crystal & theory & remark & barrier height for holes going from the film to the substrate [eV] \\
\hline
tetragonal Ga$_{2}$AsP(100) [zincblende (110)] deposited on pyrochlore Ca$_{2}$Ta$_{2}$O$_{7}$(110) & ML-r2SCAN+rVV10 with HSE06 band edges & - & 1.9 \\
monoclinic Ta$_{2}$O$_{5}$(110) deposited on monoclinic ScAl$_{3}$N$_{4}$(010) [wurtzite (11-20)] & ML-r2SCAN+rVV10 with HSE06 band edges & - & -1.4 \\
orthorhombic CaTiO$_{3}$(001) deposited on orthorhombic BaMgF$_{4}$(010) & ML-r2SCAN+rVV10 with HSE06 band edges & - & 2.9 \\
cubic CaO(100) deposited on trigonal MgBr$_{2}$(0001) & ML-r2SCAN+rVV10 with HSE06 band edges & - & 2.9 \\
cubic Ge(100) deposited on cubic Li$_{3}$Sb(110) & ML-r2SCAN+rVV10 with HSE06 band edges & - & 0.4 \\
cubic Na$_{2}$S(111) deposited on orthorhombic PdF$_{4}$(110), coincidence cell 2 & ML-r2SCAN+rVV10 with HSE06 band edges & - & 1.3 \\
cubic SrF$_{2}$(111) deposited on orthorhombic Gd$_{3}$NbO$_{7}$(100) & ML-r2SCAN+rVV10 with HSE06 band edges & 4f levels left out & -3.2 \\
rhombohedral YOF(0001) deposited on rhombohedral GeTe(11-20), coincidence cell 2 & ML-r2SCAN+rVV10 with HSE06 band edges & - & -3.0 \\